Bi$_{2}$HfSnW$_{2}$O$_{12}$ (Pc) by ML-r2SCAN => predicted band gap 1.71 eV